A fitted model's guesses for known or invented materials (not first-principles results):

Compound & Theory & Remark & Electron barrier [eV] \\
\hline
Nb3Ga on BP(001) & ML-r2SCAN with HSE06 band edges & this method failed a lab check & 1.01 \\
Pt$_3$In contact to ZnO(0001) & ML-r2SCAN with HSE06 band edges & this method failed a lab check & 0.48 \\
Ni$_3$B contact to ZnO(10-10) & ML-r2SCAN with HSE06 band edges & this method failed a lab check & -0.01 \\
ScNi2Ga on Ga2AsSb(110) & ML-r2SCAN with HSE06 band edges & this method failed a lab check & -0.11 \\
VPd2 on BP(001) & ML-r2SCAN with HSE06 band edges & this method failed a lab check & 1.28 \\
LaZn$_5$ contact to α-Ga$_2$O$_3$(0001) & ML-r2SCAN with HSE06 band edges & this method failed a lab check & 0.28 \\
BeCu contact to Si(110) & ML-r2SCAN with HSE06 band edges & this method failed a lab check & 0.50 \\
Ti$_2$Pd contact to ZnO(10-10) & ML-r2SCAN with HSE06 band edges & this method failed a lab check & -0.28 \\
Y contact to GaN(0001) & ML-r2SCAN with HSE06 band edges & this method failed a lab check & 1.01 \\
ZrNi$_3$ contact to 3C-SiC(100) & ML-r2SCAN with HSE06 band edges & this method failed a lab check & 0.61 \\
YGa$_2$ contact to 6H-SiC(000-1) & ML-r2SCAN with HSE06 band edges & this method failed a lab check & 1.78 \\
MoNi4 on Si(001) & ML-r2SCAN with HSE06 band edges & this method failed a lab check & 0.55 \\
Rh$_3$Te$_2$ contact to Ge(100) & ML-r2SCAN with HSE06 band edges & this method failed a lab check & 0.68 \\
ScPt contact to diamond(110) & ML-r2SCAN with HSE06 band edges & this method failed a lab check & 4.36 \\
MgGa$_2$ contact to AlGaN$_2$(0001) & ML-r2SCAN with HSE06 band edges & this method failed a lab check & 1.86 \\
W on diamond(001) & ML-r2SCAN with HSE06 band edges & this method failed a lab check & 4.18 \\
AuCu$_3$ contact to InAlAs$_2$(110) & ML-r2SCAN with HSE06 band edges & this method failed a lab check & 0.63 \\
Ni$_2$B contact to H-terminated diamond(100) & ML-r2SCAN with HSE06 band edges & this method failed a lab check & 4.87 \\
ScRe$_2$ contact to Ge(100) & ML-r2SCAN with HSE06 band edges & this method failed a lab check & 0.37 \\
Ni$_3$Si contact to In$_2$AsP(001) & ML-r2SCAN with HSE06 band edges & this method failed a lab check & 0.04 \\
YZn contact to Ge(100) & ML-r2SCAN with HSE06 band edges & this method failed a lab check & 0.27 \\
ZrOs$_2$ contact to diamond(110) & ML-r2SCAN with HSE06 band edges & this method failed a lab check & 4.19 \\
Sn contact to H-terminated diamond(111) & ML-r2SCAN with HSE06 band edges & this method failed a lab check & 4.85 \\
RhGa on GaN(000-1) & ML-r2SCAN with HSE06 band edges & this method failed a lab check & 1.37 \\